Machine-learning estimates, not calculations

- cubic cesium chloride (110) deposited on trigonal CaMg2Sb2(0001): ML-estimated r2SCAN+rVV10 work of separation (WoS) 0.48 J/m2
- Pbam Ti9Se2(010) on I4/mcm V5Si3(100): ML-estimated r2SCAN+rVV10 work of separation (WoS) 3.42 J/m2